formula; symmetry; functional; cohesive energy [eV atom⁻¹]
Al1 F4 N1 O1; Cmcm, orthorhombic; ML-r2SCAN+rVV10; 4.62